Machine-learning estimates (not first-principles results):

| formula | symmetry | case | theory | remark | result |
|---|---|---|---|---|---|
| FeIrTi₂ | Fm3̄m | - | ML-DFT-r2SCAN | - | shear modulus of elasticity 84 GPa |
| single-layer PtS₂/V(110) interface | - | - | ML-r2SCAN+rVV10 with HSE06 band edges | this method failed a lab check | n-type Schottky barrier height 1.86 eV |
| hexagonal CdSe(101̄0) contacted by tetragonal CoSn₂(100) | - | - | ML-r2SCAN+rVV10 with HSE06 band edges | this method failed a lab check | n-type Schottky barrier height 0.14 eV |
| a-HfO₂–crystalline Ir₃Os interface | - | - | ML-DFT-r2SCAN | a learned potential made the glass | work of separation with slabs frozen at the interface geometry 1.49 J m⁻² |
| Mg7Ti12IrPd3 | P4/mmm | (201) surface | an ML model of the study of adsorption in HSE06 (starting from r2SCAN's structures) | - | OH adsorption energy (HSE06) -2.43 eV |
| N₄OsTc₇ | R3m | Os–N antisite pair, charge: 0 | ML-DFT-r2SCAN | - | formation energy of a pair of neighbouring anti-site defects 1.79 eV |
| LuNa₂O₈VW | P6̄m2 | - | ML-DFT-r2SCAN | - | ΔEf -2.72 eV atom⁻¹ |
| AuCSc | F4̄3m | - | ML-DFT-r2SCAN | - | bulk modulus K 150 GPa |
| benitoite-type BaTiSi₃O₉(0001) grown on monoclinic SrNb₂O₆(011), lattice match 2 | - | - | ML-r2SCAN+rVV10 with HSE06 band edges | - | ΔEv (BaTiSi₃O₉ relative to SrNb₂O₆) -0.10 eV |
| GaLi₃O₅Po | Pna2₁ | - | ML-DFT-HSE06 | - | ε∞ 3.44 |
| Sr2Ti3O8 | C2/m | - | ML-HSEsol | without LO-TO splitting | ω_max(Γ) 708 cm⁻¹ |
| Bi₂ClErO₄ | P4/mmm | Hᵢ, in the growth environment that most promotes this defect | ML-r2SCAN with HSE06 band edges | further charges may be stable | defect formation energy E^f for a mid-gap Fermi level 0.17 eV |
| AlF₇Ga₂ | Cmcm | - | ML-r2SCAN+rVV10 | - | electron band mass 1.01 m_e |
| Ia-3 Gd2O3(110) on Fd-3m C(110) | - | - | ML-r2SCAN+rVV10 with HSE06 band edges | 4f levels left out | ΔEv (Gd₂O₃ relative to C) -1.35 eV |
| CNb₃Zn₃ | Fd3̄m | - | ML-DFT-r2SCAN | - | free-carrier plasma frequency 2.01 eV |
| a-In₀.₅₁Se₀.₂₄Te₀.₁₆P₀.₀₉ | - | - | ML-DFT-r2SCAN | a learned potential made the glass | static k value 24.3 |
| B₁₀Ca₄Ho₆Na₆O₄₀Te₃ | P1̄ | - | ML-DFT-r2SCAN | - | bulk modulus K 108 GPa |
| trigonal MgBr₂(0001) grown on wurtz-stannite Cu₂CdSiS₄(110) | - | - | ML-r2SCAN+rVV10 with HSE06 band edges | - | ΔEv (MgBr₂ relative to Cu₂CdSiS₄) -2.41 eV |
| CsRb3(SH)2I2 | R-3m | - | ML-r2SCAN+rVV10 | - | bulk modulus K 12.9 GPa |
| ScAl2F9 | P-3m1 | - | ML-DFT-r2SCAN | without LO-TO splitting | ω_max(Γ) 727 cm⁻¹ |
| InRu₂Sn | Fm3̄m | - | ML-DFT-r2SCAN | - | predicted band gap Eg 0.00 eV |
| amorphous As50Ga26Te24 | - | - | ML-r2SCAN with HSE06's shift | a learned potential made the glass; this method failed a lab check | predicted Tauc gap 0.86 eV |
| N₃SiTi₄ | P6₃/mmc | - | ML-DFT-r2SCAN | without LO-TO splitting | ω_max(Γ) 602 cm⁻¹ |
| CHfSnTi (0001) surface | P6̄m2 | - | ML-RPBE | - | DFT (RPBE) adsorption energy for N* -2.56 eV |